Surrogate-model predictions

estimated r²SCAN+rVV10 run on Ta2GaC(0001) [P6_3/mmc] on YAg(111) [Pm-3m] finished: work of separation (WoS) = 3.42 J/m^2
estimated r²SCAN+rVV10 run on V6Si5(110) [Ibam] on AuZn(110) [Pm-3m] finished: work of separation (WoS) = 2.69 J/m^2
estimated r²SCAN+rVV10 run on Hf(0001) on Nb2C(01−11) (anti-CdI2 structure) (remark: this method has passed no lab check, and failed one on pairs that react) finished: interfacial cleavage energy = 4.08 J/m^2
estimated r²SCAN+rVV10 run on Fm-3m Pb(110) on Pm-3m K3AuO(110) (remark: this method failed a lab check: work of separation) finished: work of separation (WoS) = 0.62 J/m^2
estimated r²SCAN+rVV10 run on Nb5Te4(110) [I4/m] on GeO2(10-10) [P3_121] (remark: this method failed a lab check: work of separation) finished: work of separation (WoS) = 1.53 J/m^2
estimated r²SCAN+rVV10 run on P-4m2 InGaP2(001) [zincblende (100)] on Fm-3m MgSe(100) finished: work of separation (WoS) = 0.87 J/m^2
estimated r²SCAN+rVV10 run on Co2MnAl(100) [Fm-3m] on Co2Al9(001) [P2_1/c] finished: work of separation (WoS) = 4.21 J/m^2
estimated r²SCAN+rVV10 run on SrCaGe(101) [Pnma] on KAlF4(102) [P4/mbm] finished: work of separation (WoS) = 0.69 J/m^2
estimated r²SCAN+rVV10 run on Ti3AlC(111) [Pm-3m] on LaPd3(111) [Pm-3m] finished: work of separation (WoS) = 3.33 J/m^2
estimated r²SCAN+rVV10 run on V(110) on Ta-ended Ta2AlC(0001) (211 MAX structure) (remark: this method has passed no lab check, and failed one on pairs that react) finished: interfacial cleavage energy = 5.24 J/m^2
estimated r²SCAN+rVV10 run on SiB3(110) [Imma] on LaScO3(001) [Pnma] finished: work of separation (WoS) = 2.16 J/m^2
estimated r²SCAN+rVV10 run on Ru5Si3(100) [Pbam] on BaSb2O6(10-11) [P-31m] (remark: this method failed a lab check: work of separation) finished: work of separation (WoS) = 2.05 J/m^2
estimated r²SCAN+rVV10 run on Ir3Ge7(100) [Im-3m] on RuAs2(101) [Pnnm] (remark: this method failed a lab check: work of separation) finished: work of separation (WoS) = 2.31 J/m^2
estimated r²SCAN+rVV10 run on SrSn(111) [Cmcm] on Hf3Ge2(111) [P4/mbm] finished: work of separation (WoS) = 1.71 J/m^2
estimated r²SCAN+rVV10 run on ErSb(100) [Fm-3m] on HfSiO4(101) [I4_1/amd] (remark: this method failed a lab check: work of separation) finished: work of separation (WoS) = 1.04 J/m^2
estimated r²SCAN+rVV10 run on Ta5Si3(110) [I4/mcm] on Ti3Al(0001) [P6_3/mmc] finished: work of separation (WoS) = 4.4 J/m^2